Compound, Space group, Method, Debye temperature [K]
Sr₃YIn₄, P4/mmm, ML-r2SCAN meta-GGA, 207
ZrGaAl, P6̄2m, ML-r2SCAN meta-GGA, 449
LaCdAg, P6̄2m, ML-r2SCAN meta-GGA, 175
Ba₃Pd₂La₄, Cmmm, ML-r2SCAN meta-GGA, 123